Within ML-DFT-HSE06, LiCaAsO4 (R3) is found to have an estimated band gap of 6.08 eV.